Estimated by a model fitted to DFT

WC(10-10) [P-6m2] with an IrO2(110) [P4_2/mnm] overlayer
functional: ML-predicted r2SCAN+rVV10
work of separation (WoS): 2.38 J m⁻²

SrAgP(10-10) [P6_3/mmc] with a LuMg(111) [Pm-3m] overlayer
functional: ML-predicted r2SCAN+rVV10
remark: this method failed a lab check: work of separation
work of separation (WoS): 1.87 J m⁻²

R-3m PtTe(0001) on C2/c CaAl4O7(100)
functional: ML-predicted r2SCAN+rVV10
remark: this method failed a lab check: work of separation
work of separation (WoS): 0.4 J m⁻²

Li(100) [Im-3m] with an AuSn(10-10) [P6_3/mmc] overlayer
functional: ML-predicted r2SCAN+rVV10
work of separation (WoS): 2.05 J m⁻²

WB2(0001) [P6_3/mmc] with a Pt(110) [Fm-3m] overlayer
functional: ML-predicted r2SCAN+rVV10
work of separation (WoS): 5.79 J m⁻²

Pm-3m Ba3SnO(100) on Fm-3m CoSi2(110)
functional: ML-predicted r2SCAN+rVV10
work of separation (WoS): 2.03 J m⁻²

Pnma Nb2C(100) on Cmcm BaCu4S3(010)
functional: ML-predicted r2SCAN+rVV10
remark: this method failed a lab check: work of separation
work of separation (WoS): 2.06 J m⁻²

Fd-3m LiGa(110) on P63/m Nb3Te4(10-10)
functional: ML-predicted r2SCAN+rVV10
work of separation (WoS): 1.15 J m⁻²

HfTe2(0001) [P-3m1] with a CuS(0001) [P6_3/mmc] overlayer
functional: ML-predicted r2SCAN+rVV10
work of separation (WoS): 0.59 J m⁻²

SrAu2O4(110) [I4_1/a] with a CaI2(0001) [P-3m1] overlayer
functional: ML-predicted r2SCAN+rVV10
work of separation (WoS): 0.53 J m⁻²

BN(0001) [P6_3/mmc] with an ErMg(111) [Pm-3m] overlayer
functional: ML-predicted r2SCAN+rVV10
remark: this method failed a lab check: work of separation
work of separation (WoS): 0.68 J m⁻²

Li(110) [Im-3m] with a MoGe2(100) [Pnma] overlayer
functional: ML-predicted r2SCAN+rVV10
work of separation (WoS): 2.08 J m⁻²

YP(100) [Fm-3m] with a PaIr3(100) [Pm-3m] overlayer
functional: ML-predicted r2SCAN+rVV10
work of separation (WoS): 3.88 J m⁻²

I4/mmm Pt2Si(100) on Fm-3m VN(100)
functional: ML-predicted r2SCAN+rVV10
work of separation (WoS): 1.79 J m⁻²

Ag(111) [Fm-3m] with an YAg(111) [Pm-3m] overlayer
functional: ML-predicted r2SCAN+rVV10
work of separation (WoS): 2.18 J m⁻²

P63/mmc Zr(0001) on R-3m RbNdS2(0001)
functional: ML-predicted r2SCAN+rVV10
remark: this method failed a lab check: work of separation
work of separation (WoS): 0.3 J m⁻²

Fm-3m Li2Se(111) on C2/c SrGa4O7(110)
functional: ML-predicted r2SCAN+rVV10
work of separation (WoS): 1.14 J m⁻²

P213 CoSi(100) on Pm-3m TmAu(100)
functional: ML-predicted r2SCAN+rVV10
work of separation (WoS): 3.37 J m⁻²

Pt5Se4(001) [P2_1/c] with a Co(110) [Fm-3m] overlayer
functional: ML-predicted r2SCAN+rVV10
work of separation (WoS): 2.23 J m⁻²

ZrTe3(001) [P2_1/m] with a MoSi2(110) [I4/mmm] overlayer
functional: ML-predicted r2SCAN+rVV10
work of separation (WoS): 1.23 J m⁻²

Cmcm CrB(111) on P4/nmm LaOCl(001)
functional: ML-predicted r2SCAN+rVV10
remark: this method failed a lab check: work of separation
work of separation (WoS): 0.47 J m⁻²

La(111) on a BeAl2O4(100) (olivine structure) substrate
functional: ML-predicted r2SCAN+rVV10
remark: this method failed a lab check: a work of adhesion's change between two substrates
interfacial cleavage energy: 2.46 J m⁻²

Nb(110) [Im-3m] with a ZrRh3(100) [Pm-3m] overlayer
functional: ML-predicted r2SCAN+rVV10
work of separation (WoS): 5.73 J m⁻²

Pd3Te2(010) [Cmcm] with a Hf3Te2(001) [I4/mmm] overlayer
functional: ML-predicted r2SCAN+rVV10
work of separation (WoS): 0.71 J m⁻²

Ge(100) [Fd-3m] with a Pt2Si3(0001) [P6_3/mmc] overlayer
functional: ML-predicted r2SCAN+rVV10
remark: this method failed a lab check: work of separation
work of separation (WoS): 2.17 J m⁻²

AgYTe2(101) [P-42_1m] with a MoO2(100) [P4_2/mnm] overlayer
functional: ML-predicted r2SCAN+rVV10
remark: this method failed a lab check: work of separation
work of separation (WoS): 1.12 J m⁻²

IrF3(01-12) [R-3c] with a Ta5Si3(101) [I4/mcm] overlayer
functional: ML-predicted r2SCAN+rVV10
remark: this method failed a lab check: work of separation
work of separation (WoS): 3.32 J m⁻²

Sb2S3(100) [Pnma] with a MgAu(100) [Pm-3m] overlayer
functional: ML-predicted r2SCAN+rVV10
remark: this method failed a lab check: work of separation
work of separation (WoS): 1.67 J m⁻²

Nd2O2Se(0001) [P-3m1] with a BaS3(001) [P-42_1m] overlayer
functional: ML-predicted r2SCAN+rVV10
work of separation (WoS): 0.56 J m⁻²

GaN(10-10) [P6_3mc] with a WTe2(001) [Pmn2_1] overlayer
functional: ML-predicted r2SCAN+rVV10
remark: this method failed a lab check: work of separation
work of separation (WoS): 0.43 J m⁻²

Rh2S3(001) [Pbcn] with a GeO2(100) [P4_2/mnm] overlayer
functional: ML-predicted r2SCAN+rVV10
work of separation (WoS): 0.56 J m⁻²

R-3 ZnPdF6(0001) on R-3c Cr2O3(0001)
functional: ML-predicted r2SCAN+rVV10
work of separation (WoS): 1.52 J m⁻²